Estimates, from a fitted model

# ML-estimated a-axis length [nm]; ML-estimated highest Γ-point phonon frequency [cm⁻¹]; ML-estimated Debye temperature [kelvins]; ML-estimated bulk modulus B [GPa]; ML-estimated formation enthalpy [eV/atom]
lithium iron sulfide LiFeS2 (No. 164): 0.5142, 412, 300, 45.9, -0.9
Er-Cd-Ru compound Er4CdRu (No. 216): 1.333, 202, 200, 71, -0.36
P-421m K2Al2ZnO7: 0.752, 926, 400, 63, -2.3
Ir-Sn compound IrSn3 (No. 136): 0.696, 201, 260, 106, -0.30
neodymium iridium oxide Nd3Ir5O12 (No. 217): 1.026, 654, 350, 188, -1.9
Zn0.74Fe0.18Mg0.08Al1.84Ga0.16O4 (No. 227): 0.848, 796, 740, 210, -3.0
potassium germanide K24Ge136 (No. 227): 1.275, 274, 280, 56, -0.08
copper titanium tin sulfide CuTi0.93Sn1.07S4 (No. 227): 1.051, 366, 290, 74, -0.9
Sr13Dy8Zn4Pt4O37 (No. 87): 0.857, 703, 380, 138, -2.8
R-3m KRb2CrCl6: 0.910, 323, 190, 18.8, -2.0
R32 Ba7LaRh2O12: 1.043, 620, 300, 91, -2.6
Se2Li18Si17 (No. 157): 0.877, 484, 540, 45.6, -0.34
Zr-In compound Zr2In5 (No. 127): 0.987, 199, 270, 83, -0.39
H2RbBiBr6 (No. 225): 1.011, 987, 120, 11.8, -0.9
Fe0.0085Al0.8395Ge0.164Ni0.988 (No. 221): 0.3433, 361, 430, 161, -0.58
SmPIrO (No. 129): 0.3995, 559, 300, 146, -2.1